Calculated results with some random noise added

[approximate HSE06] monoclinic HfO2 (P21/c), nearest-neighbor pair of Sr in place of one Hf atom and a Ca atom occupying a Hf site (remark: the host may rearrange around Ca_Hf–Sr_Hf(-2); the host may rearrange around Ca_Hf(0)): binding energy associated with Ca_Hf(0) + Sr_Hf(-2) → Ca_Hf–Sr_Hf(-2) = 0.96 eV